formula & space group & case & functional & remark & result \\
\hline
B$_{2}$Fe$_{3}$Gd & Pmmn, orthorhombic & - & ML-r2SCAN & - & predicted band gap 0.00 eV \\
Ca$_{3}$GeSSe$_{3}$ & P2$_{1}$, monoclinic & - & ML-r2SCAN+rVV10 & - & formation energy -1.81 eV/atom \\
Ir$_{2}$Mg$_{3}$Y$_{3}$Zn & P$\bar{6}$2m, hexagonal & - & ML-r2SCAN & - & plasma frequency 3.40 eV \\
RbCuC2 & P42/mmc & - & ML-r2SCAN & - & mean lattice thermal conductivity with one isotope of each element at 300 K by the Boltzmann equation in r2SCAN 4.4 W/(m K) \\
Cu$_{6}$In & R$\bar{3}$, rhombohedral & - & ML-r2SCAN & - & resistivity at 300 K 4.35 μΩ cm \\
AgS$_{3}$SrY & Pnma, orthorhombic & - & ML-r2SCAN & - & hole mass 1.06 m_e \\
amorphous Al69Si22Sr9 oxynitride with 8% N & - & - & ML-r2SCAN & a learned potential made the glass & formation energy -2.94 eV/atom \\
Sr2CoGe2O7 & P-421m & (100) surface, from the bulk band edges & ML-r2SCAN+U & - & ionization potential 5.91 eV \\
CsK2Tl3Hg3S6 & P-1 & - & ML-r2SCAN+rVV10 & - & electron effective mass 0.59 m_e \\
N$_{2}$NiSr$_{2}$ & P$\bar{1}$, triclinic & neutral strontium-site vacancy, Sr-rich chemical potentials & ML-r2SCAN & - & formation energy 4.36 eV \\
Be3Zn6Cd2Po2Te9 & R-3m & - & ML-HSE06 & - & electronic permittivity 7.74 \\
Fd-3m CoCr2O4(100) on P42/mnm MnO2(100) & - & - & ML-r2SCAN+rVV10 with HSE06 band edges & - & valence offset (film less substrate) 0.22 eV \\
K$_{3}$O$_{8}$P$_{2}$Pr & P2$_{1}$/m, monoclinic & - & ML-r2SCAN & without LO-TO splitting & highest zone-center phonon 1113 cm-1 \\
Au$_{3}$Fe/amorphous zirconia stack & - & - & ML-r2SCAN & a learned potential made the glass; this method failed a lab check & effective work function 4.64 eV \\
Ag$_{2}$CaGa$_{7}$Pd$_{6}$Pt$_{4}$ & Fmm2, orthorhombic & - & ML-r2SCAN & - & formation energy -0.62 eV/atom \\
NiZnAl4 & I41/amd & (001) surface & ML-RPBE & - & adsorption energy of CH3 by RPBE 0.54 eV \\